Calculated results with some random noise added

formula & symmetry & system & theory & remark & result \\
\hline
alpha-Ge & - & pair made of boron at a substitutional site and interstitial fluorine & approximate hybrid DFT (HSE06) & - & binding energy of the complex (E$_F$ at the CBM, positive if bound) -0.06 eV \\
rutile GeO$_2$ & P4$_2$/mnm, #136 & pair made of an arsenic-on-germanium substitution and a fluorine-on-oxygen substitution & approximate hybrid DFT (HSE06) & - & binding energy of the complex ((As$_\text{Ge}$-F$_\text{O}$)$^{0}$ from As$_\text{Ge}^{-}$ + F$_\text{O}^{+}$, positive if bound) 1.29 eV \\
baddeleyite-type HfO$_2$ & - & pair made of a barium-on-hafnium substitution and a strontium-on-hafnium substitution & approximate hybrid DFT (HSE06) & the host may rearrange around Ba_Hf–Sr_Hf(0); the host may rearrange around Ba_Hf(0); the host may rearrange around Sr_Hf(0) & binding energy of the complex ((Ba$_\text{Hf}$-Sr$_\text{Hf}$)$^{0}$ from Ba$_\text{Hf}^{0}$ + Sr$_\text{Hf}^{0}$, positive if bound) 1.8 eV \\
c-Si & - & pair made of antimony at a substitutional site and interstitial silicon & approximate hybrid DFT (HSE06) & the host may rearrange around Sb_Si–Si_i(-1) & binding energy of the complex ((Sb$_\text{Si}$-Si$_\text{i}$)$^{-}$ from Sb$_\text{Si}^{+}$ + Si$_\text{i}^{-}$ + e⁻, positive if bound) 0.66 eV \\
2H-AlN & - & pair made of an oxygen-on-nitrogen substitution and a zirconium-on-aluminum substitution & approximate hybrid DFT (HSE06) & - & binding energy of the complex (neutral defects, positive if bound) 0.98 eV \\
beta-Ga$_2$O$_3$ & - & pair made of a titanium-on-gallium substitution and a zirconium-on-gallium substitution & approximate hybrid DFT (HSE06) & - & binding energy of the complex (neutral defects, positive if bound) 0.41 eV \\
alpha-Al$_2$O$_3$ & R$\bar{3}$c, #167 & pair made of a carbon-on-oxygen substitution and a lanthanum-on-aluminum substitution & approximate hybrid DFT (HSE06) & the host may rearrange around C_O–La_Al(+2) & binding energy of the complex ((C$_\text{O}$-La$_\text{Al}$)$^{2+}$ from C$_\text{O}^{2+}$ + La$_\text{Al}^{0}$, positive if bound) 2.77 eV \\
wurtzite GaN & P6$_3$mc, #186 & pair made of a silicon-on-gallium substitution and a tin-on-gallium substitution & approximate hybrid DFT (HSE06) & - & binding energy of the complex (E$_F$ at the CBM, positive if bound) -0.54 eV \\